hexagonal Mg-Cu-Sn compound MgCu2Sn (P6_3/mmc)
functional: ML-r2SCAN
ΔHf: -0.07 eV/atom

LaZrCo4 (F-43m)
functional: ML-r2SCAN
ΔHf: 0.01 eV/atom

LaHf3Th2Al8Cu4 (P1)
functional: ML-r2SCAN
ΔHf: -0.41 eV/atom

monoclinic YCuSnS3 (yttrium copper tin sulfide) (P2_1/m)
functional: ML-r2SCAN
ΔHf: -1.20 eV/atom